These calculated values have been blurred a little, so none is exact

SiC [P63mc], O migration by the vacancy mechanism, 4H, on C's site, paired with a vacancy of C, charge +2 / approximate r2SCAN / diffusion barrier (within the (0 0 1) plane): 4.55 eV